Surrogate-model predictions

Compound & Symmetry & System & Theory & Migration barrier [eV] \\
\hline
3C-SiC & No. 216 & $\mathrm{V_{Si}}$-mediated $\mathrm{I_{Si}}$ diffusion, q=0 & ML-predicted HSE06 & 4.76 \\